Approximate values from a learned model:

| crystal | space group | theory | shear modulus of elasticity [GPa] |
|---|---|---|---|
| cubic Bi3Pd3O11 | #201 | ML-DFT-PBEsol | 66 |
| hexagonal CrGe2 | #180 | ML-r²SCAN+rVV10 | 83 |
| tetragonal SrOs2O8 | #82 | ML-DFT-r2SCAN | 11.3 |
| MgCuTe | F-43m | ML-DFT-r2SCAN | 18.8 |
| Mg2BeSnO5 | I41/amd | ML-DFT-r2SCAN | 96 |
| tetragonal Sr2Au4Sb3Si | #115 | ML-DFT-r2SCAN | 17.0 |
| monoclinic Na6Mg4Ta2S9O3 | #14 | ML-r²SCAN+rVV10 | 28.3 |
| trigonal Sn3SiO8 | #154 | ML-DFT-r2SCAN | 12.2 |
| hexagonal Fr3K12La2As7 | #185 | ML-DFT-r2SCAN | 8.8 |
| monoclinic ZnVO3F | #12 | ML-DFT-r2SCAN | 38.4 |
| monoclinic TmGa3Si2Se2 | #5 | ML-DFT-r2SCAN | 36.8 |
| orthorhombic Ba5As4 | #64 | ML-r²SCAN+rVV10 | 19.2 |
| monoclinic RbMn3AlO8 | #8 | ML-r²SCAN+U | 61 |
| rhombohedral InSiSe3 | #148 | ML-r²SCAN+rVV10 | 18.2 |
| hexagonal ThGaPt16 | #194 | ML-DFT-r2SCAN | 49 |
| triclinic As32O35 | #1 | ML-r²SCAN+U | 7.5 |
| Lu3SbS6 | P21 | ML-r²SCAN+rVV10 | 31.7 |
| monoclinic Ba2Mg3F10 | #12 | ML-DFT-r2SCAN | 38.6 |
| trigonal TiSn3O6H2 | #164 | ML-DFT-r2SCAN | 17.2 |
| orthorhombic HfTaSb | #74 | ML-DFT-r2SCAN | 62 |
| orthorhombic Zn6SiB2Pt15 | #55 | ML-DFT-r2SCAN | 68 |
| orthorhombic AgBi3O4Cl2 | #38 | ML-DFT-r2SCAN | 26.4 |
| cubic HfGaRh2 | #225 | ML-DFT-r2SCAN | 37.7 |
| Cs2HgSnTe4 | C2/m | ML-r²SCAN+rVV10 | 6.6 |